Surrogate-model predictions

ML-r²SCAN+rVV10 gives cubic AcH$_2$(111)/rhombohedral PdCoO$_2$(0001) a work of separation of 4.77 J/m².